{"formula": "trizinc tellurate", "sg": "Ia-3, No. 206", "xc": "ML-r2SCAN", "shear modulus [GPa]": 57}
{"formula": "TlCaPS4", "sg": "P-1", "xc": "ML-HSE06", "estimated band gap [eV]": 3.13}